A fitted model's guesses (not calculations)

Calculations on bilayer CaHBr with ML-r²SCAN+rVV10 (remark: this method failed a lab check) yield a work of separation of 0.278 J/m^2.
Calculations on bilayer Pt<sub>2</sub>TlSe<sub>3</sub> with ML-r²SCAN+rVV10 (remark: this method failed a lab check) yield a work of separation of 0.478 J/m^2.
Calculations on bilayer TiS<sub>5</sub> with ML-r²SCAN+rVV10 (remark: this method failed a lab check) yield a work of separation of 0.288 J/m^2.
With ML-r²SCAN+rVV10, we obtain for bilayer HfS2 (remark: this method failed a lab check) a work of separation of 0.273 J/m^2.
With ML-r²SCAN+rVV10, we obtain for bilayer GaSiTe<sub>3</sub> (remark: this method failed a lab check) a work of separation of 0.271 J/m^2.
Calculations on bilayer CaC<sub>4</sub>H<sub>2</sub>O<sub>4</sub>(H<sub>2</sub>O)<sub>2</sub> with ML-r²SCAN+rVV10 (remark: this method failed a lab check) yield a work of separation of 0.461 J/m^2.
With ML-r²SCAN+rVV10, we obtain for bilayer NbWSe<sub>5</sub> (remark: this method failed a lab check) a work of separation of 0.368 J/m^2.
With ML-r²SCAN+rVV10, we obtain for bilayer SnBi2S4 (remark: this method failed a lab check) a work of separation of 0.280 J/m^2.